Estimated by a model fitted to DFT

surrogate HSE06 run on monoclinic HfO2 (P21/c), interstitial Li next to interstitial Mn finished: binding energy (positive means attraction) for (Liᵢ–Mnᵢ)¹⁺ from Liᵢ¹⁺ + Mnᵢ⁰ = 0.17 eV
estimated HSE06 run on carborundum (SiC) (P6₃mc, hexagonal), diffusion of Si-site Nb via Si vacancies, 4H, neutral charge state finished: migration barrier = 5.54 eV